Formula	Method	Remark	Work of separation [J m⁻²]
Ir(111)/Mo2N(101) stack	ML-r2SCAN+rVV10	this method failed a lab check	4.1
Re(0001) on Y2O3(110) (bixbyite structure)	ML-r2SCAN+rVV10	this method failed a lab check	1.5
Co(0001)/OsO2(110) stack	ML-r2SCAN+rVV10	this method failed a lab check	2.6
Sb(0001)/BeO(11−20) stack	ML-r2SCAN+rVV10	this method failed a lab check	0.2
Li(110)/Sc-ended ScB2(11−21) stack	ML-r2SCAN+rVV10	this method failed a lab check	1.5
Tl(0001)/BeO(11−20) stack	ML-r2SCAN+rVV10	this method failed a lab check	0.3
Al(111)/Ti-ended CaTiO3(010) stack	ML-r2SCAN+rVV10	this method failed a lab check	1.3
Ru(0001) on Pt2Si(112) (ThH2 structure)	ML-r2SCAN+rVV10	this method failed a lab check	4.0